In place of calculations or measurements, all entries below give a machine-learned model's estimate of what the named method would yield. Some random noise has been added.

The ML-estimated HSE06 number for the total complex binding energy (summed formation energies of the neutral constituents minus that of the neutral cluster) of a vacancy with three C and one Al on neighbouring lattice sites in Si is about 2.3 eV.
ML-estimated HSE06 puts the binding energy E$_{b}$ for neutral defects (isolated defects minus complex) for Pt on Si's site next to interstitial Cr in zinc-blende SiGe (F-43m, an ordered alloy) at 1.8 eV.
We consider a monovacancy with two P and one Zn substituted in its first shell in germanium, for which the ML-estimated HSE06 overall cluster binding energy (all species neutral, positive when more stable than the fully separated parts) is 3.9 eV.
ML-estimated HSE06 puts the binding energy (positive if they attract) (between neutral defects) for a Zr–Ta defect pair ($\mathrm{Zr_{Ge}}$–$\mathrm{Ta_{i}}$) in Ge (germanium) at about 2.13 eV.
Entry for Au on Ge's site next to interstitial Mo in diamond-cubic Ge (Fd-3m): ML-estimated HSE06 complex binding energy (> 0 is attractive) for neutral defects = 1.7 eV.
